Surrogate-model predictions

According to ML-r2SCAN+rVV10, Ti3AlC2(0001)/Ru5Si3(010) has a work of separation of 5.1 J/m². According to ML-r2SCAN+rVV10, an Y(0001) coating on scheelite-structured LiYF4(112) (remark: this method failed a lab check: a work of adhesion's change between two substrates) has a work of separation of 0.88 J/m². According to ML-r2SCAN+rVV10, Mo3Al2C(100)/SiO2(001) [I-42d] (remark: this method failed a lab check: work of separation) has a work of separation of 2.51 J/m². At the ML-r2SCAN+rVV10 level, ZrW2(110)/Cu(100) shows a work of separation of 4.19 J/m². At the ML-r2SCAN+rVV10 level, P63/mmc Mg(0001) on Pm-3n Mo3Ga(110) shows a work of separation of 2.72 J/m². At the ML-r2SCAN+rVV10 level, ZnSnAs2(110)/InGaAs2(112) [zincblende (110)] shows a work of separation of 1.54 J/m². According to ML-r2SCAN+rVV10, a NiAl(110) coating on fluorite-structured PbF2(110) (remark: this method failed a lab check: a work of adhesion's change between two substrates) has a work of separation of 0.9 J/m². According to ML-r2SCAN+rVV10, Pd3Sn(110)/WSi2(110) has a work of separation of 3.74 J/m². According to ML-r2SCAN+rVV10, Pm-3m VRh3(110) on P42/mnm TaO2(110) has a work of separation of 2.45 J/m². At the ML-r2SCAN+rVV10 level, P63/mmc Mg(0001) on P4/nmm SrHBr(001) (remark: this method failed a lab check: work of separation) shows a work of separation of 0.18 J/m². At the ML-r2SCAN+rVV10 level, Ag(111)/CuAlS2(110) (remark: this method failed a lab check: work of separation) shows a work of separation of 0.87 J/m². According to ML-r2SCAN+rVV10, R-3 MgTiO3(01-12) on C2/c Nb2O5(100) has a work of separation of 2.54 J/m². At the ML-r2SCAN+rVV10 level, K(110) on Nb-ended NbB2(0001) (aluminium diboride structure) (remark: this method has passed no lab check, and failed one on pairs that react) shows a work of separation of 0.77 J/m². At the ML-r2SCAN+rVV10 level, LiPd(10-10)/Pd4S(110) shows a work of separation of 3.01 J/m². At the ML-r2SCAN+rVV10 level, P-6m2 TaN(10-10) on Fmmm Rb2P3(111) (remark: this method failed a lab check: work of separation) shows a work of separation of 0.74 J/m². According to ML-r2SCAN+rVV10, Hf(10-11)/FePt(001) has a work of separation of 5.08 J/m². At the ML-r2SCAN+rVV10 level, Ti3O(0001)/SrCaSi(100) (remark: this method failed a lab check: work of separation) shows a work of separation of 1.16 J/m². According to ML-r2SCAN+rVV10, CoB(110)/ThOS(001) (remark: this method failed a lab check: work of separation) has a work of separation of 1.49 J/m². According to ML-r2SCAN+rVV10, BaMoO3(100)/TiSb2(110) has a work of separation of 1.89 J/m². At the ML-r2SCAN+rVV10 level, Fm-3m LaMg3(100) on Fm-3m HfC(100) shows a work of separation of 2.16 J/m². According to ML-r2SCAN+rVV10, Cu3Au(100)/SrNbO3(101) has a work of separation of 1.78 J/m². According to ML-r2SCAN+rVV10, AlB2-type YSi2(10-10)/Cd(10-10) has a work of separation of 1.25 J/m². According to ML-r2SCAN+rVV10, CdCl2(0001)/TmN(100) has a work of separation of 0.4 J/m². According to ML-r2SCAN+rVV10, Pd3S(001)/MoC(10-10) has a work of separation of 3.23 J/m².